Estimated by a model fitted to DFT

| formula | space group | case | method | result |
|---|---|---|---|---|
| rock-salt MgO | - | nearest-neighbour configuration of an interstitial Na atom and a single F atom replacing O | ML-HSE06 | binding energy at E_F = mid-gap -0.45 eV |
| baddeleyite (ZrO2) | - | Sn on the Zr sublattice with Be on the Zr sublattice as its nearest neighbour | ML-predicted HSE06 | binding energy for all-neutral constituents 0.43 eV |
| zinc-blende GaSb | F-43m | single La atom replacing Ga directly beside N substituting for Sb | estimated HSE06 | binding energy (Fermi level at the valence band's top) 0.81 eV |
| alpha-quartz SiO2 | P3221 | single O interstitial and Ag occupying one Si site on neighbouring sites | ML-predicted HSE06 | binding energy of the +1 complex 2.46 eV |
| diamond cubic Si | Fd-3m | complex of a Pt atom occupying a Si site and an extra, interstitial Mn atom | estimated HSE06 | binding energy (positive if they attract) (Pt_Si(-1) + Mn_i(+1) → Pt_Si–Mn_i(0)) 1.45 eV |
| theta-Al2O3 | C2/m | zinc replacing an aluminum atom beside a rhenium atom occupying an aluminum site | ML-estimated HSE06 | binding energy with pair and constituents neutral 3.72 eV |
| zinc-blende InP | - | F-on-P substitution adjacent to one P atom in place of a host In atom | ML-predicted HSE06 | binding energy for E_F pinned at the valence band's top -0.22 eV |
| monoclinic HfO2 | - | nearest-neighbor pair of a Sc atom occupying a Hf site and Mo substituting for Hf | surrogate HSE06 | binding energy (positive if they attract) (Mo_Hf(0) + Sc_Hf(-1) → Mo_Hf–Sc_Hf(-1)) 0.05 eV |